* amorphous HfO₂-Al₂O₃-Y₂O₃-SiO₂ (17.8 mol% Al₂O₃, 13.8 mol% Y₂O₃ and 13.2 mol% SiO₂, balance HfO₂): ML-r2SCAN+rVV10 (remark: a learned potential made the glass) density ρ 6.5 g/cm^3
* amorphous Al₂O₃-Ta₂O₅ (31 mol% Ta₂O₅, balance Al₂O₃): ML-r2SCAN+rVV10 (remark: a learned potential made the glass) density ρ 5.2 g/cm^3
* amorphous Y68Sn32 oxynitride with 50% N: ML-r2SCAN+rVV10 (remark: a learned potential made the glass) density ρ 5.5 g/cm^3
* amorphous Ge44Ta35Hf21 oxide: ML-r2SCAN+rVV10 (remark: a learned potential made the glass) density ρ 6.2 g/cm^3
* amorphous Ti76Ta21Ge3 oxide: ML-r2SCAN+rVV10 (remark: a learned potential made the glass) density ρ 5.0 g/cm^3
* amorphous Fe₄₅Cu₃₁Zr₂₄: ML-r2SCAN (remark: a learned potential made the glass) density ρ 7.6 g/cm^3
* amorphous Al₂O₃-Nb₂O₅-La₂O₃ (39 mol% Nb₂O₅ and 12 mol% La₂O₃, balance Al₂O₃): ML-r2SCAN+rVV10 (remark: a learned potential made the glass) density ρ 4.4 g/cm^3
* amorphous ZrO₂-HfO₂-La₂O₃-MgO (29.3 mol% HfO₂, 14.1 mol% MgO and 8.7 mol% La₂O₃, balance ZrO₂): ML-r2SCAN+rVV10 (remark: a learned potential made the glass) density ρ 6.5 g/cm^3
* amorphous Al₂O₃-ZrO₂-HfO₂ (33.6 mol% ZrO₂ and 32.2 mol% HfO₂, balance Al₂O₃): ML-r2SCAN+rVV10 (remark: a learned potential made the glass) density ρ 5.6 g/cm^3
* amorphous Te₄₇Sb₂₃Si₂₀Se₁₀: ML-r2SCAN+rVV10 (remark: a learned potential made the glass) density ρ 4.9 g/cm^3
* amorphous Sb19Ag13As12Lu56: ML-r2SCAN+rVV10 (remark: a learned potential made the glass) density ρ 10.2 g/cm^3
* amorphous PbO-doped WO₃ (19 mol% PbO): ML-r2SCAN+rVV10 (remark: a learned potential made the glass) density ρ 6.2 g/cm^3